Surrogate-model predictions

When substitutional Nb on the Hf site complexed with a Ni interstitial defect in ferroelectric orthorhombic hafnium oxide is calculated with ML-estimated HSE06 (remark: shallow levels aren't counted), the (+1/0) defect level above the top of the valence band is 3.77 eV.
When substitutional F on the C site complexed with substitutional O on the C site in 4H-silicon carbide [P6₃mc] is calculated with ML-estimated HSE06 (remark: shallow levels aren't counted), the (+1/0) defect level above the top of the valence band is 2.64 eV.
When substitutional Ba on the La site complexed with substitutional Zn on the La site in hexagonal lanthanum oxide is calculated with ML-predicted HSE06 (remark: shallow levels aren't counted), the (-2/-4) defect level above the top of the valence band is 4.98 eV.
When a Ca-site vacancy complexed with a K interstitial defect in cubic calcium fluoride is calculated with surrogate HSE06 (remark: shallow levels aren't counted), the (+2/+1) defect level above the top of the valence band is 0.42 eV.
We ran ML-estimated HSE06 on Sc on Zn's site next to Sr on Ga's site in InGaZnO4 [P2/m] (an ordered alloy) (remark: shallow levels aren't counted) and found that its (+1/0) defect level above the top of the valence band is 0.43 eV.
We ran surrogate HSE06 on substitutional Na on the Sn site complexed with substitutional Te on the O site in alpha-tin monoxide [P4/nmm] (remark: shallow levels aren't counted) and found that its (0/-1) defect level above the top of the valence band is 0.37 eV.
We ran ML-estimated HSE06 on substitutional Cl on the O site complexed with substitutional Zr on the Hf site in hafnium silicate [I4₁/amd] (remark: shallow levels aren't counted) and found that its (0/-1) defect level above the top of the valence band is 6.35 eV.
We ran ML-estimated HSE06 on Ti on Ga's site next to Y on Ga's site in wurtzite GaN [P63mc] (remark: shallow levels aren't counted) and found that its (+1/0) defect level above the top of the valence band is 2.89 eV.
We ran estimated HSE06 on substitutional Ba on the Al site complexed with substitutional Y on the Al site in aluminum nitride (remark: shallow levels aren't counted) and found that its (0/-1) defect level above the top of the valence band is 1.62 eV.
When a vacancy of Ga next to a vacancy of Ga in β-Ga2O3 [C2/m] is calculated with estimated HSE06 (remark: shallow levels aren't counted), the (-4/-5) defect level above the top of the valence band is 2.89 eV.
When substitutional I on the O site complexed with a Zr-site vacancy in monoclinic zirconia [P2₁/c] is calculated with ML-estimated HSE06 (remark: shallow levels aren't counted), the (+1/-1) defect level above the top of the valence band is 1.77 eV.
We ran ML-HSE06 on substitutional Nb on the B site complexed with substitutional O on the N site in hexagonal boron nitride (remark: shallow levels aren't counted) and found that its (+3/+2) defect level above the top of the valence band is 0.35 eV.